Values estimated by a neural network for possibly hypothetical materials (not simulated directly)

ML-r2SCAN predicts that hexagonal H3 O3 Pr1 (P6₃/m) has a birefringence of 0.051.
ML-HSE06 gives monoclinic F6 K3 La1 (P2₁/c) a birefringence of 0.008.
ML-HSE06 gives orthorhombic Br1 O3 Sr1 V1 (Pnma) a birefringence of 0.179.
ML-HSE06 predicts that tetragonal Al2 F14 I2 Mg1 (P4/mcc) has a birefringence of 0.083.
ML-r2SCANh, of the electrons alone, at long wavelengths predicts that Nd5Te3As2Cl3O15 (C2/c) has a birefringence of 0.111.
ML-HSE06 predicts that monoclinic Al2 Ba1 O8 Si2 (Pm) has a birefringence of 0.013.
ML-r2SCAN gives triclinic Au1 Bi1 Gd2 O6 (P-1) a birefringence of 0.272.
ML-HSE06, of the electrons alone, at long wavelengths predicts that Y2SiS5 (Pnma) has a birefringence of 0.057.
ML-r2SCAN predicts that monoclinic As1 P1 Se1 Sn1 (Cc) has a birefringence of 0.500.
ML-HSE06 gives tetragonal Ca3 F4 O2 (P4₂/mnm) a birefringence of 0.035.
ML-HSE06 predicts that Na5InTe3 (Pnma) has a birefringence of 0.104.
ML-HSE06 predicts that rhombohedral Ca3 Ni1 O6 Pb1 (R-3c) has a birefringence of 0.153.
ML-r2SCANh, of the electrons alone, at long wavelengths predicts that CaTi2SnS6 (Amm2) has a birefringence of 0.544.
ML-HSE06 predicts that tetragonal Li2 Mg1 Se4 Sn1 (I-4) has a birefringence of 0.029.
ML-r2SCAN, of the electrons alone, at long wavelengths predicts that orthorhombic C₄H₆S₃Br₂ (P2₁2₁2₁) has a birefringence of 0.192.
ML-HSE06 gives KInBr3 (P-3) a birefringence of 0.089.